Properties predicted by machine learning (not simulated directly)

formula, space group, theory, remark, maximum zone-center phonon frequency (no LO-TO splitting) [1/cm]
Sr2Ca3Sc4As2O16, P-1, ML-r2SCAN meta-GGA, without LO-TO splitting, 762
hexagonal YTa3Se6, No. 182, ML-r²SCAN+rVV10, without LO-TO splitting, 282
ZnZrO3, R-3, ML-r2SCAN meta-GGA, without LO-TO splitting, 670
trigonal Sr6Ca2MgTe9, No. 164, ML-r2SCAN meta-GGA, without LO-TO splitting, 211
orthorhombic LiGaTe2, No. 33, ML-HSE06 hybrid DFT, without LO-TO splitting, 321
tetragonal Sr2YFe3O8, No. 123, ML-r²SCAN+U, without LO-TO splitting, 704
tetragonal ordered Zr0.5Ti0.5N, No. 141, ML-r2SCAN meta-GGA, without LO-TO splitting, 558
rhombohedral SrNi2V2O8, No. 148, ML-r²SCAN+U, without LO-TO splitting, 938
SrAu2O2, I41/amd, ML-r2SCAN meta-GGA, without LO-TO splitting, 566
monoclinic Li2P2S6, No. 11, ML-r2SCAN meta-GGA, without LO-TO splitting, 651
monoclinic ScIr(PO4)2, No. 12, ML-r²SCAN+U, without LO-TO splitting, 1198
orthorhombic LiYP4N8, No. 62, ML-r2SCAN meta-GGA, without LO-TO splitting, 1269
cubic Zr2Pt21B6, No. 225, ML-r2SCAN meta-GGA, without LO-TO splitting, 533
monoclinic KHLa2O4, No. 14, ML-r²SCAN+rVV10, without LO-TO splitting, 2848
rhombohedral TlLaSe2, No. 166, ML-r²SCAN+rVV10, without LO-TO splitting, 158
tetragonal Li2RaSe2, No. 139, ML-r²SCAN+rVV10, without LO-TO splitting, 374
tetragonal Mn2GaGeF10, No. 97, ML-r²SCAN+U, without LO-TO splitting, 635
orthorhombic Hf(SO4)2·4H2O, No. 70, ML-r2SCAN meta-GGA, without LO-TO splitting, 3593
Cs2CeThCd2P2Se4, Cmcm, ML-r²SCAN+rVV10, without LO-TO splitting, 304
hexagonal Mn, No. 194, ML-r2SCAN meta-GGA, without LO-TO splitting, 257
monoclinic Sr2BiInO6, No. 14, ML-r2SCAN meta-GGA, without LO-TO splitting, 651
tetragonal SrNdGdAl2O7, No. 139, ML-r2SCAN meta-GGA, without LO-TO splitting, 776
tetragonal HoBi2O4Cl, No. 123, ML-r2SCAN meta-GGA, without LO-TO splitting, 548
orthorhombic PuPO, No. 63, ML-r2SCAN meta-GGA, without LO-TO splitting, 497
monoclinic NaScO2, No. 15, ML-r2SCAN meta-GGA, without LO-TO splitting, 577
orthorhombic CsBaP, No. 62, ML-r²SCAN+rVV10, without LO-TO splitting, 211
La3LiSnS7, P63, ML-r2SCAN meta-GGA, without LO-TO splitting, 406
trigonal RbInW2O8, No. 164, ML-r²SCAN+U+rVV10, without LO-TO splitting, 1025
YCrSe3, Pnma, ML-r2SCAN meta-GGA, without LO-TO splitting, 276
tetragonal SrZn2Si2, No. 139, ML-r2SCAN meta-GGA, without LO-TO splitting, 381
cubic AuRuSi, No. 216, ML-r2SCAN meta-GGA, without LO-TO splitting, 316
triclinic Cs2PSe5, No. 2, ML-r²SCAN+rVV10, without LO-TO splitting, 475